Output of a DFT surrogate for materials that may not exist (not calculations)

- Rb$_6$Ba$_9$Sb$_{12}$Pd$_3$Rh$_2$ (Fmmm, no. 69): ML-r2SCAN volume 37.3 Å³ per atom
- La$_6$SbAs$_2$Te$_3$ (C2/m, no. 12): ML-r²SCAN+rVV10 volume 32.4 Å³ per atom
- Au$_8$In (I4/mmm, no. 139): ML-r2SCAN volume 17.9 Å³ per atom
- ThTiO$_4$ (P2$_1$/m, no. 11): ML-r2SCAN volume 13.4 Å³ per atom
- Y$_2$Co$_2$Ag (Cmmm, no. 65): ML-r2SCAN volume 20.1 Å³ per atom
- Ca$_4$La$_3$Fe$_8$Te$_3$H$_3$Se$_{12}$ (Pm, no. 6): ML-r2SCAN volume 22.9 Å³ per atom
- Cu2AlBTe4 (I-4): ML-r2SCAN volume 24.5 Å³ per atom
- Ga$_4$Sn$_7$Ge$_{12}$Te$_4$ (P$\bar{4}$3n, no. 218): ML-r²SCAN+rVV10 volume 27.6 Å³ per atom
- MgAl2TiO6 (R-3): ML-r2SCAN volume 9.55 Å³ per atom
- Y3Co (Immm): ML-r2SCAN volume 26.4 Å³ per atom
- calcium selenite (P6$_3$, no. 173): ML-r2SCAN volume 14.6 Å³ per atom
- Ca$_2$Sm$_2$Ti$_5$Al$_8$Pt (P2/m, no. 10): ML-r2SCAN volume 19.6 Å³ per atom
- Pt6Ga2B (Fm-3m): ML-r2SCAN volume 14.5 Å³ per atom
- RbTlSnF$_6$ (P$\bar{3}$1c, no. 163): ML-r2SCAN volume 20.7 Å³ per atom
- La$_4$SbP$_2$O (Cmcm, no. 63): ML-r²SCAN+rVV10 volume 27.7 Å³ per atom
- SbSe$_2$F (P2$_1$/c, no. 14): ML-r²SCAN+rVV10 volume 24.6 Å³ per atom
- CsScMnI$_6$ (P312, no. 149): ML-r²SCAN+U+rVV10 volume 45.1 Å³ per atom
- Al$_4$Si$_4$Ru$_{63}$Pt$_3$Rh (Ibam, no. 72): ML-r2SCAN volume 13.5 Å³ per atom
- Y$_8$AlSi$_2$AuSe$_2$N$_2$ (Fm$\bar{3}$m, no. 225): ML-r2SCAN volume 21.9 Å³ per atom
- Sr$_2$ZnRhO$_6$ (P$\bar{1}$, no. 2): ML-r2SCAN volume 12.1 Å³ per atom
- CaAl$_2$SiO$_6$ (P1, no. 1): ML-HSE06 volume 10.4 Å³ per atom
- Rh$_4$Ni$_2$C (Fd$\bar{3}$m, no. 227): ML-r2SCAN volume 12.1 Å³ per atom
- Na$_8$Cu$_5$O$_{10}$ (Cm, no. 8): ML-r²SCANh volume 12.7 Å³ per atom
- Ga$_3$FeO$_6$ (P$\bar{1}$, no. 2): ML-r2SCAN volume 10.7 Å³ per atom